Formula, Space group, Method, Lowest plasma frequency [eV]
Y₈BIn₄S₃, R3̄m, ML-r²SCAN+rVV10, 2.05
Ba₅Mg₂Zn, Pbam, ML-DFT (r2SCAN), 1.37
CrRu2Rh9, P4/mmm, ML-DFT (r2SCAN), 5.42
LaFe₂RuP, P4/nmm, ML-DFT (r2SCAN), 1.56
Ge₃Mo₂Si₃, Amm2, ML-DFT (r2SCAN), 1.54
Mn₃NiSb₄, Pm, ML-DFT (r2SCAN), 3.19
Nb₃Sb₂Mo, P6̄m2, ML-DFT (r2SCAN), 3.16
Sr2FeC10, Pbam, ML-DFT (r2SCAN), 0.64
Cu₅Bi₄, C2/m, ML-DFT (r2SCAN), 4.37
AuIn₄Al, P6/mmm, ML-DFT (r2SCAN), 6.72
Sr2NiAg2Ge3, R3m, ML-DFT (r2SCAN), 2.75
La₂Rh₄AgP₃, P4̄m2, ML-DFT (r2SCAN), 2.22
LaCu₂AuAs₂, P3̄m1, ML-DFT (r2SCAN), 1.58
Y₇RuI₁₂, Imm2, ML-r²SCAN+rVV10, 0.31
Ni₆Ag₅Zn, Cmmm, ML-DFT (r2SCAN), 4.72
Ni₈In₂As, P4/mmm, ML-DFT (r2SCAN), 2.49